Estimates, from a fitted model

# ML-estimated thermal conductivity [W/m·K]; ML-estimated polycrystalline bulk modulus [GPa]; ML-estimated formation enthalpy [eV per atom]; ML-estimated linear thermal expansion coefficient [ppm/K]
Cs₃CaGaF₈: 0.9 35.4 -3.34 26.0
Ca₁.₀₀₄Mg₀.₉₈₂Fe₀.₀₁₁Co₀.₀₀₁₇Mn₀.₀₀₁₃C₂O₆: 5.6 98 -2.38 13.1
Sr₀.₂Pb₀.₈Se: 0.9 51 -0.83 19.1
Ba₄GdB₃O₁₀: 1.5 82 -3.20 10.9
Hf₀.₂₇Ta₀.₇₃B (Pnma, No. 62): 53 277 -0.88 5.8
Sm₃IO₈: 2.0 140 -2.73 10.3
InO₆RbTe₂: 1.3 38.1 -1.51 19.3
RbSrF₃ (rubidium strontium fluoride): 2.4 42.7 -3.67 22.0
MnPtP: 6.0 136 -0.60 11.3
Hf₀.₉Zr₀.₁Ni₄P₂: 9 201 -0.78 11.8
CuSbSeCl₂: 0.9 35.8 -0.62 16.9
NdZnBi₅O₁₀ (P2₁/c, No. 14): 0.9 74 -1.66 11.3
EuYb2Bi2: 1.7 38.0 -1.05 15.5
Zr13O24 (P-1): 8.0 176 -3.81 7.0
Gd₃Fe₂Al₃O₁₂: 4.9 176 -3.18 7.2
HoCaSb: 6.8 52 -0.97 14.3
Eu₃Be₁₂Sb₁₀: 6.0 56 -0.32 11.9
Ge₁.₀₀₇S₁.₉Se₀.₁ (P3̄m1, No. 164): 3.5 18.8 -0.43 10.6
Al₃AgO₅: 7.3 186 -2.87 6.7
Hg₀.₉Mg₀.₁Se: 0.72 53 -0.33 5.6
Sr₀.₂₄Cu₀.₇₆F₂: 1.7 64 -2.46 13.4
Sm3InNiS7: 1.2 65 -1.69 10.9
PbBr₄ (lead tetrabromide): 0.55 11.3 -0.56 32.3
MgGa₂Fe₄Si₃S₁₄: 1.8 52 -0.87 10.4